Estimates for ideal, clean interfaces

compound  functional  remark  result
Fm-3m ZrB12(100) on Fm-3m BaF2(111)  surrogate r2SCAN+rVV10  this method failed a lab check: work of separation  work of separation per unit area 1.01 J/m2
Pm3̄m YAg(100)/Cmcm Pd₃Te₂(010) interface  surrogate r2SCAN+rVV10  -  work of separation per unit area 3.47 J/m2
Mg(0001) on CaO(001) (rock salt structure)  surrogate r2SCAN+rVV10  this method failed a lab check: a work of adhesion's change between two substrates  interface separation energy 0.47 J/m2
I4/m Nb₅Te₄(110)/P4̄2₁c Pd₄S(110) interface  surrogate r2SCAN+rVV10  -  work of separation per unit area 2.19 J/m2
Fd3̄m YRh₂(111)/Fm3̄m Ag(100) interface  surrogate r2SCAN+rVV10  -  work of separation per unit area 2.42 J/m2
Fm3̄m Au(111)/R3̄c CaCO₃(101̄1) interface  surrogate r2SCAN+rVV10  this method failed a lab check: work of separation  work of separation per unit area 0.45 J/m2
Pd₂Si(112̄1)/Ba(110) interface  surrogate r2SCAN+rVV10  this method has passed no lab check, and failed one on pairs that react  interface separation energy 2.06 J/m2
F-43m BAs(100) on Pa-3 MgSe2(100)  surrogate r2SCAN+rVV10  -  work of separation per unit area 1.08 J/m2